two-layer ZnTe; ML-r²SCAN+rVV10 (remark: this method failed a lab check); reversible work of separation per unit interface area 0.29 J/m2